Learned estimates of DFT results for known or invented materials (not simulated directly):

formula, space group, method, remark, result
In(N₃)F, P2₁/m, ML-DFT (r2SCAN), -, bulk modulus 39.5 GPa
HfN (100) (Fm3̄m) contact on ZnUO₄ (010) (Cmmm), -, ML-r2SCAN+rVV10 with HSE06 band edges, this method failed a lab check, electron barrier 0.52 eV